Estimated by a model fitted to DFT

When the ditungsten boride (101) (CuAl2 structure)–titanium(0001) interface is calculated with ML-predicted r2SCAN+rVV10 (remark: this method has passed no lab check, and failed one on pairs that react), the interfacial work of separation is 5.8 J/m^2.